Machine-learning estimates, not calculations

Ca (001)/Ti$_2$N (101) was studied in ML-estimated r2SCAN+rVV10 (remark: this method has passed no lab check, and failed one on pairs that react), where its W$_{sep}$ equals 1.8 J m⁻². ZnGa$_2$S$_4$ (100) covered by AlN (11$\bar{2}$0) was studied in ML-estimated r2SCAN+rVV10, where its W$_{sep}$ equals 0.6 J m⁻². AuSn (0001) covered by tetragonal MoO$_2$ (100) was studied in ML-estimated r2SCAN+rVV10, where its W$_{sep}$ equals 0.8 J m⁻². Pt$_2$Ge$_3$ (100) covered by Ta$_2$AlC (0001) was studied in ML-estimated r2SCAN+rVV10, where its W$_{sep}$ equals 4.1 J m⁻². Within ML-estimated r2SCAN+rVV10, Ba (110)/Al-terminated Ti$_2$AlN (0001) (remark: this method has passed no lab check, and failed one on pairs that react) is found to have a W$_{sep}$ of 1.5 J m⁻². Within ML-estimated r2SCAN+rVV10, NbSe$_2$ (0001) covered by Nb$_6$C$_5$ (021) is found to have a W$_{sep}$ of 1.6 J m⁻². Cu$_2$SiSe$_3$ (010) covered by LiTl (100) was studied in ML-estimated r2SCAN+rVV10 (remark: this method failed a lab check: work of separation), where its W$_{sep}$ equals 1.3 J m⁻². Within ML-estimated r2SCAN+rVV10, NiAl (110) covered by Zr$_3$Te (101) is found to have a W$_{sep}$ of 2.4 J m⁻². Y$_5$Ge$_3$ (0001) covered by Ta$_2$GaC (0001) was studied in ML-estimated r2SCAN+rVV10, where its W$_{sep}$ equals 3.3 J m⁻². P63/mmc Ti(10-10) on Ibam SiSe2(100) was studied in ML-estimated r2SCAN+rVV10 (remark: this method failed a lab check: work of separation), where its W$_{sep}$ equals 2.5 J m⁻². Ba$_2$HfS$_4$ (001) covered by Pt$_2$Si (101) was studied in ML-estimated r2SCAN+rVV10 (remark: this method failed a lab check: work of separation), where its W$_{sep}$ equals 1 J m⁻². Within ML-estimated r2SCAN+rVV10, Hf$_2$Si (001) covered by HoTe (100) is found to have a W$_{sep}$ of 2.1 J m⁻². Within ML-estimated r2SCAN+rVV10, SrS (100) covered by In (001) (remark: this method failed a lab check: work of separation) is found to have a W$_{sep}$ of 0.5 J m⁻². Mg (0001) covered by CrO$_2$ (101) was studied in ML-estimated r2SCAN+rVV10, where its W$_{sep}$ equals 2.7 J m⁻². Within ML-estimated r2SCAN+rVV10, R-3m Bi3Se4(0001) on Fm-3m Cu(100) is found to have a W$_{sep}$ of 1.7 J m⁻². CdTe (110) covered by SrF$_2$ (110) was studied in ML-estimated r2SCAN+rVV10, where its W$_{sep}$ equals 0.3 J m⁻². Within ML-estimated r2SCAN+rVV10, CsPbCl$_3$ (100) covered by BaTe (100) is found to have a W$_{sep}$ of 0.5 J m⁻². ThCl$_4$ (100) covered by PtSi (101) was studied in ML-estimated r2SCAN+rVV10 (remark: this method failed a lab check: work of separation), where its W$_{sep}$ equals 0.3 J m⁻². Cr$_2$O$_3$ (0001) covered by Bi$_2$Se$_3$ (0001) was studied in ML-estimated r2SCAN+rVV10, where its W$_{sep}$ equals 0.4 J m⁻². Within ML-estimated r2SCAN+rVV10, Co (0001)/corundum-type Ga$_2$O$_3$ (0001) (remark: this method failed a lab check: a work of adhesion's change between two substrates) is found to have a W$_{sep}$ of 1.3 J m⁻². Within ML-estimated r2SCAN+rVV10, BaPdS$_2$ (010) covered by SrZnO$_2$ (001) is found to have a W$_{sep}$ of 1.2 J m⁻². Within ML-estimated r2SCAN+rVV10, Ta$_2$Si (101) covered by MoB$_2$ (10$\bar{1}$4) is found to have a W$_{sep}$ of 4.3 J m⁻². CuTe (001) covered by HfSiS (001) was studied in ML-estimated r2SCAN+rVV10, where its W$_{sep}$ equals 0.3 J m⁻². CaWO$_4$ (101) covered by TcP$_3$ (100) was studied in ML-estimated r2SCAN+rVV10, where its W$_{sep}$ equals 0.4 J m⁻². Ga (010)/BiOCl (001) was studied in ML-estimated r2SCAN+rVV10 (remark: this method failed a lab check: a work of adhesion's change between two substrates), where its W$_{sep}$ equals 0.3 J m⁻². Os (0001) covered by ScPd$_3$ (100) was studied in ML-estimated r2SCAN+rVV10, where its W$_{sep}$ equals 4.3 J m⁻². Within ML-estimated r2SCAN+rVV10, Ca$_2$Ta$_2$O$_7$ (110) covered by YIr$_2$ (110) (remark: this method failed a lab check: work of separation) is found to have a W$_{sep}$ of 1.2 J m⁻². RhTe (10$\bar{1}$0) covered by Pt (110) was studied in ML-estimated r2SCAN+rVV10, where its W$_{sep}$ equals 2.5 J m⁻². CoAl (110)/Sc$_2$Si$_2$O$_7$ (110) was studied in ML-estimated r2SCAN+rVV10 (remark: this method failed a lab check: a work of adhesion's change between two substrates), where its W$_{sep}$ equals 0.8 J m⁻². LiBr (110) covered by TiH$_2$ (112) was studied in ML-estimated r2SCAN+rVV10 (remark: this method failed a lab check: work of separation), where its W$_{sep}$ equals 0.6 J m⁻². Within ML-estimated r2SCAN+rVV10, CuAu (110) covered by Cu$_3$Al (001) is found to have a W$_{sep}$ of 2.9 J m⁻². R-3m LiRhO2(10-14) on F-43m InP(110) was studied in ML-estimated r2SCAN+rVV10, where its W$_{sep}$ equals 1.5 J m⁻².